# Machine-learning estimates for real and hypothetical materials (not calculations)

With ML-r2SCAN, we obtain for Nb₃MnW₂ (P4/mmm, tetragonal) a CIE L* of 80.5. With ML-r2SCAN, we obtain for PdZn (P4/mmm, tetragonal) a CIE L* of 79.5. With ML-r2SCAN, we obtain for Sc₂NiP₂ (Pm, monoclinic) a CIE L* of 72.8. Calculations on Sc₅PdBr₆ (Immm, orthorhombic) with ML-r2SCAN yield a CIE L* of 57.0. Calculations on ScWAs3 (P-1) with ML-r2SCAN yield a CIE L* of 74.0. Calculations on Sc₈GaAl₂ (P1̄, triclinic) with ML-r2SCAN yield a CIE L* of 77.5. With ML-r2SCAN, we obtain for BaSi₂Ge₄ (Cmmm, orthorhombic) a CIE L* of 77.7. With ML-r2SCAN, we obtain for TaRh₈ (I4/mmm, tetragonal) a CIE L* of 86.5.